1. rhombohedral BeZnSeS in R3m, no. 160, at 300 kelvin: ML-r2SCAN isotopically pure lattice thermal conductivity 30.8 W/(m K)
2. cubic Hf6Co6C in Fd-3m, no. 227: ML-r2SCAN (remark: without LO-TO splitting) top optical phonon 533 cm-1
3. La3In on 4H-SiC(000-1): ML-r2SCAN interface energy 1.14 J/m²
4. amorphous Si–Se (14 at.% Si and 86 at.% Se): ML-r2SCAN+rVV10 (remark: a learned potential made the glass) formation energy -0.11 eV/atom
5. film of L12 TmIn3(110) on orthorhombic TcP3(100): ML-r2SCAN+rVV10 (remark: this method failed a lab check) work of separation 1.97 J/m²
6. tetragonal AcPd2As2 in I4/mmm, no. 139: ML-r2SCAN plasma frequency 4.22 eV
7. hexagonal Sc4InN3(10-10) slab in P63/mmc, no. 194: ML-r2SCAN work function 3.04 eV
8. orthorhombic Be3AlAsSe3 in Pmn21, no. 31: ML-HSEsol static permittivity 8.0
9. hexagonal YB2Ir2Rh2 in P63/mmc, no. 194: ML-optB86b-vdW energy of formation -0.65 eV/atom
10. amorphous Y–Sb–Se (34 at.% Y, 21 at.% Sb and 45 at.% Se): ML-r2SCAN (remark: a learned potential made the glass) static dielectric constant 23.5
11. interface of GaAs0.5P0.5 with Al0.5Ga0.5As0.8125Sb0.1875, strained to GaAs (001): ML-HSE06+SOC (remark: this method failed a lab check) hole barrier from the first layer into the second -0.21 eV
12. triclinic CuP2O6(101) slab in P-1, no. 2: ML-r2SCAN+U+rVV10 ionization energy 8.32 eV
13. orthorhombic Mg14CoGa in Amm2, no. 38: ML-r2SCAN energy of formation 0.05 eV/atom
14. Ba2SrPt3O9 in Pm: ML-r2SCAN static permittivity 15.0
15. orthorhombic La2NbPt3Mg4 in Pmma, no. 51: ML-r2SCAN plasma frequency 2.71 eV
16. monoclinic La2O2(SO4) in C2/c, no. 15, fluorine substituting for oxygen (F_O), in the growth environment that most promotes this defect: ML-r2SCAN with HSE06 band edges (remark: further charges may be stable) formation energy with Fermi level in mid gap 0.58 eV